Within ML-r²SCAN, CoNiSb6 [C2/m] is found to have a formation energy of -0.12 eV per atom.

Within an ML model of a dielectric-dependent hybrid + spin-orbit coupling, CaZr0.25Sn0.75O3/La0.5Bi0.5ScO3 on SrHf0.75Ti0.25O3(001) (remark: this method failed a lab check) is found to have a hole barrier from the first layer into the second of -1.47 eV.